{"formula": "Mo₄As₂P", "sg": "Pbam, #55", "xc": "ML-DFT (r2SCAN)", "lowest plasma frequency [eV]": 2.36}
{"formula": "Ba₃La₃Mg₄", "sg": "Amm2, #38", "xc": "ML-DFT (r2SCAN)", "lowest plasma frequency [eV]": 1.27}